Formula; Symmetry; System; Theory; Result
MgZr3C4; I4/mmm; -; ML-r2SCAN meta-GGA; C11 388 GPa
ZrV₄As₂ (zirconium vanadium arsenide); P4₂/mnm; -; ML-r2SCAN meta-GGA; total density of states (TDOS) at EF 0.66 per eV per atom
Cu₂TiO₄ (copper titanium oxide); P2₁; -; ML-r2SCAN meta-GGA; estimated Eg^dir 0.85 eV
KCa₃RhO₆ (potassium calcium rhodium oxide); R3̄c; at 300 K; ML-r2SCAN meta-GGA; median mean free path (MFP) of heat-conducting phonons 18.9 nm